Estimates for ideal, clean interfaces

compound, functional, remark, result
AlN (10−10)/Mo (110) interface, ML-r2SCAN+rVV10, this method failed its lab check, work of interfacial separation per unit area 3.13 J m⁻²
Ni3Sn4 (001)/PdTe2 (0001) stack, ML-r2SCAN+rVV10, -, interface separation energy 1.22 J m⁻²
Ti2N (101)/Ir (111) interface, ML-r2SCAN+rVV10, "this method has passed no lab check, and failed one on pairs that react", work of interfacial separation per unit area 4.32 J m⁻²
Pm-3m Cu3Au(100) on Pnma CsPbBr3(010), ML-r2SCAN+rVV10, this method failed a lab check: work of separation, interface separation energy 0.89 J m⁻²